Bi2TeOBr2 (P3m1)
functional: ML-r²SCAN with spin–orbit coupling
conduction spin splitting: 131.3 meV

trigonal Al2Cd2Te5 (P3)
functional: ML-r²SCAN with spin–orbit coupling
conduction spin splitting: 0.3 meV